A fitted model's guesses for materials that may not exist (not simulated directly)

Formula, Theory, Remark, Result
Al0.3125Ga0.6875As0.5625P0.4375/GaAs heterojunction grown on AlAs0.5625P0.4375(001), ML-HSE06 + SOC, this method failed a lab check, electron barrier from Al0.3125Ga0.6875As0.5625P0.4375 into GaAs -0.18 eV
P0.43Zn0.37Zr0.2O1.845 glass, ML-r²SCAN+rVV10, a learned potential made the glass, mass density 3.95 g/cc